Mg2NpAgSe2S2 [P21/c] / ML-r²SCAN / estimated band gap Eg: 0.98 eV
Mg2ZnGa3 [Cm] / ML-r²SCAN / estimated band gap Eg: 0.00 eV
amorphous HfTaSiAlOx (Hf:Ta:Si:Al = 54:31:9:6) / ML-r²SCAN+rVV10 (remark: a learned potential made the glass) / modulus of elasticity: 120 GPa
ErGaN2 [P63/mmc] / ML-r²SCAN+rVV10 / formation energy per atom: -1.22 eV per atom